Rough figures, taken from calculations and perturbed at random

approximate HSE06 run on wurtzite AlN in P63mc, substitutional Hf on the Al site and Ga substituting for Al on neighbouring sites finished: binding energy, neutral complex from neutral partners = -0.07 eV
approximate HSE06 run on bixbyite In2O3 in Ia-3, Zr replacing an In atom paired with a Zr atom occupying an In site finished: Fermi-level-dependent binding energy at mid-gap = -0.33 eV
approximate r2SCAN run on bixbyite Sc2O3, +3 state of B in interstitial configuration finished: diffusion barrier (in all three dimensions) = 2.48 eV
approximate HSE06 run on alpha-Al2O3, interstitial O atom and a single Ga atom replacing Al side by side finished: charge-neutral pair binding energy = 0.15 eV
approximate HSE06 run on hexagonal La2O3, Si_La-V_O pair (remark: the host may rearrange around Si_La–v_O(-3)) finished: charge transition level (-2/-3) below the conduction band minimum = 0.55 eV
approximate HSE06 run on ZnTe in F-43m, nearest-neighbor pair of P replacing a Te atom and P on the Te site finished: Fermi-level-dependent binding energy at the valence band's top = 0.2 eV
approximate HSE06 run on wurtzite GaN in P63mc, complex of F at a N site and a vacant Ga site finished: pair binding energy (F_N(+2) + v_Ga(-2) → F_N–v_Ga(0)) = 3.66 eV
approximate HSE06 run on zinc-blende GaAs, Zn on Ga's site next to a vacancy of As finished: ε(+2/0) measured down from the conduction band edge = 1.03 eV
approximate HSE06 run on GaSb in F-43m, diffusing In interstitials, q = +1, zinc-blende finished: migration enthalpy (in all three dimensions) = 0.73 eV
approximate HSE06 run on zinc-blende SiGe in F-43m, P_Ge-O_i complex, an ordered alloy finished: binding energy (positive if they attract) (P_Ge(+1) + O_i(0) + 2 e⁻ → P_Ge–O_i(-1)) = 1.3 eV
approximate HSE06 run on monoclinic HfO2, In on Hf's site next to interstitial H finished: binding energy (positive if they attract) (In_Hf(-1) + H_i(+1) → In_Hf–H_i(0)) = 1.01 eV
approximate HSE06 run on h-BN, B vacancy paired with an empty N lattice site at nearest-neighbour distance (remark: the host may rearrange around v_B–v_N(+1)) finished: transition level above valence band (+1/0) = 0.66 eV
approximate HSE06 run on 4H-SiC, Cr_int [0] (remark: At the highest saddle the closed shell isn't the lowest electronic state; If the spin changes on the way, to 2 unpaired electrons, the barrier in r2SCAN in the smaller cell could be as low as 3.01 eV; If the spin changes on the way, to 4 unpaired electrons, the barrier in r2SCAN could be as low as 2.60 eV; If the spin changes on the way, to 4 unpaired electrons, the barrier in HSE06 could be as low as 2.50 eV) finished: hopping barrier for long-range diffusion (within the (0 0 1) plane) = 4.13 eV
approximate HSE06 run on CaF2 in Fm-3m, F_i-H_i pair (remark: the host may rearrange around F_i(+1)) finished: complex binding energy with E_F at the host's own trapped hole's level = -0.37 eV
approximate HSE06 run on quartz-type GeO2, Al at a Ge site next to a N_O substitution (remark: Al_Ge–N_O(+2) has rearranged away from the named sites; the host may rearrange around Al_Ge–N_O(+2); the host may rearrange around N_O(+2)) finished: fixed-charge binding energy for Al_Ge(0) + N_O(+2) → Al_Ge–N_O(+2) = 1.79 eV
approximate HSE06 run on cuprite Cu2O, Zn on the Cu site finished: thermodynamic charge transition level (0/-1) from the valence band = 1.97 eV
approximate HSE06 run on GaP, Br interstitial carrying total charge -1, zinc-blende (remark: The lowest form's or the saddle's largest moves, in the smaller cell and then in HSE06, add up to over 0.8 Å, so HSE06's value is less sure) finished: migration enthalpy (in all three dimensions) = 1.43 eV
approximate HSE06 run on α-quartz SiO2 in P3221, one F atom in place of a host O atom and a single H interstitial side by side finished: position of the +2/0 level above the VBM = 3.34 eV
approximate HSE06 run on monoclinic ZrO2, germanium at a zirconium site paired with germanium in place of one zirconium atom finished: energy of the -2/-4 transition above the valence band top = 4.2 eV
approximate HSE06 run on beta-Si3N4, nearest-neighbour configuration of an interstitial O atom and the Al-on-Si substitution finished: pair binding energy at total charge +1 = 0.36 eV
approximate HSE06 run on ZnS in F-43m, gallium migration by the vacancy mechanism, zinc-blende, on Zn's site, paired with a vacancy of Zn, charge -1 finished: diffusion barrier (in all three dimensions) = 1.89 eV
approximate HSE06 run on diamond cubic Si in Fd-3m, complex of Se substituting for Si and a Sn_Si substitution finished: binding energy in the neutral charge state = 0.66 eV
approximate HSE06 run on bulk 2H-WS2, nearest-neighbor pair of a hydrogen atom at an interstitial site and chlorine at a sulfur site finished: complex binding energy for total charge 0 = 0.78 eV
approximate r2SCAN run on zinc-blende CdTe, Mn on interstitial sites with charge +2, unpaired electrons: 5 (remark: The lowest form's or the saddle's largest moves, in the smaller cell and then in HSE06, add up to over 0.8 Å, so HSE06's value is less sure) finished: kinetic barrier to long-range diffusion (in all three dimensions) = 0.3 eV
approximate HSE06 run on wurtzite BeO, substitutional B on the Be site next to the F_O substitutional defect (remark: B_Be–F_O(-4) can rearrange into a lower defect; B_Be–F_O(-4) may not be converged; B_Be–F_O can rearrange into a lower defect) finished: binding energy (positive if they attract) (B_Be(-3) + F_O(-1) → B_Be–F_O(-4)) = 1.7 eV
approximate HSE06 run on β-Ga2O3, Cl_O-Sn_Ga complex finished: binding energy of the complex formed via Cl_O(+1) + Sn_Ga(+1) → Cl_O–Sn_Ga(+2) = -0.95 eV
approximate HSE06 run on diamond, oxygen replacing a carbon atom paired with substitutional sulfur on the carbon sublattice finished: binding energy (positive if they attract) (Fermi level at the valence band's top) = 0.01 eV
approximate r2SCAN run on bulk 2H-WSe2, mobile interstitial Li, q = +1 finished: migration barrier (within the (0 0 1) plane) = 0.58 eV
approximate HSE06 run on ZrSiO4 in I41/amd, vacancy of O next to a vacancy of O finished: energy gain upon v_O(+2) + v_O(+2) → v_O–v_O(+4) = 0.91 eV
approximate HSE06 run on rutile SnO2 in P42/mnm, Zn on Sn's site next to Zn on Sn's site (remark: the host may rearrange around Zn_Sn–Zn_Sn(+2); the host may rearrange around Zn_Sn–Zn_Sn(0)) finished: +2/0 level below the conduction band minimum = 2.51 eV